Ni2VS4 (C2/m) was studied in ML-r2SCAN, where its Drude plasma frequency equals 1.80 eV. Zn3Rh2La (#191) was studied in ML-r2SCAN, where its Drude plasma frequency equals 4.48 eV. a film of TaLu on a-ZrO2 was studied in ML-r2SCAN (remark: a learned potential made the glass; this method failed a lab check), where its WF_eff equals 3.59 eV. Within an ML model of a dielectric-dependent hybrid + SOC, BiAl0.75Sc0.25O3/KTa0.75Nb0.25O3 on K0.5Ag0.5TaO3(001) (remark: this method failed a lab check) is found to have a valence-band edge of the first layer above that of the second layer of 0.64 eV. Within ML-r²SCAN+rVV10, Li2SnF6 (P-31m) is found to have a me* of 0.77 mₑ. PbZr0.5Hf0.5O3/LaScO3, coherently strained to (001)-oriented KTaO3 was studied in an ML model of a dielectric-dependent hybrid + SOC (remark: this method failed a lab check), where its conduction-band edge of the second layer above that of the first layer equals 2.41 eV. a Cr(110)/quartz-structured GeO2(0001) stack was studied in ML-r²SCAN+rVV10 (remark: this method failed a lab check), where its work of interfacial separation per unit area equals 1.75 J m-2. Within ML-r²SCAN+rVV10, Na5Li5Ca2Te3S4 (P-421m) is found to have a modulus of rigidity (G) of 25.3 GPa. a Ni(001)/AlF3(10−10) stack was studied in ML-r²SCAN+rVV10 with HSE06 band edges, where its φBn equals 2.70 eV. A (110)-oriented surface of Sn10La11 (#139) was studied in ML-r2SCAN, where its γ_surf equals 0.86 J m-2. Within ML-r²SCAN with HSE06 band edges, MgRh on GaSb(110) (remark: this method failed a lab check) is found to have a φBn of 0.40 eV. Within ML-r²SCAN+rVV10, Cd(0001) on TiSi2(001) (C54 structure) (remark: this method failed a lab check) is found to have a work of interfacial separation per unit area of 1.42 J m-2. Within ML-HSE06 + SOC, In0.1875Ga0.8125As/AlAs, coherently strained to (001)-oriented InAs (remark: this method failed a lab check) is found to have a valence-band edge of the first layer above that of the second layer of 0.48 eV. Within ML-r²SCAN+rVV10, monolayer ZrS2 on HfTe2 is found to have an unrelaxed work of separation W_sep of 0.23 J m-2. Within ML-r2SCAN, Ti3Ni2N3 (#139) is found to have a modulus of rigidity (G) of 148 GPa. (P,Nb)Ox-inserted amorphous SiO2/HfO2 (inserted cations: 75% P, 25% Nb) was studied in ML-r2SCAN (remark: a learned potential made the glass; this method failed a lab check; the HfO2 is largely crystalline), where its Vth change equals -0.473 V. Within ML-r²SCAN+rVV10, SnTe2O6F2 (#14) is found to have an estimated energy band gap of 3.06 eV. Within ML-HSE06 + SOC, In0.375Ga0.625As/MgS0.75Se0.125Te0.125 on GaAs(001) (remark: this method failed a lab check) is found to have a conduction-band edge of the second layer above that of the first layer of 0.85 eV. Within ML-r²SCAN+rVV10, 1L GeS supported on ZrSiSe is found to have an unrelaxed work of separation W_sep of 0.30 J m-2. C3H15Cl3MnNO3As (#4) was studied in ML-r²SCAN+rVV10, where its hole effective mass equals 19.6 mₑ. La8Sn3BiON2F (P21) was studied in ML-HSE06, where its estimated energy band gap equals 0.00 eV. a TiAl3/AlSb(110) stack was studied in ML-r2SCAN, where its γ_int equals 1.25 J m-2. SrTiO3/La0.5Bi0.5Al0.25Lu0.75O3 on YLuO3(001) was studied in an ML model of a dielectric-dependent hybrid + SOC (remark: this method failed a lab check), where its conduction-band edge of the second layer above that of the first layer equals 1.01 eV. The (102) surface of Zr2OsPdSb2 (I-42d) (from the bulk band edges) was studied in ML-r2SCAN, where its ionisation energy equals 4.34 eV.